Task: estimate the ML-r²SCAN with HSE06 band edges result for Oᵢ in CaBeO₂ (space group Pna2₁) (remark: further charges may be stable).
Answer: trap level E_t − E_v (0/1-) 2.44 eV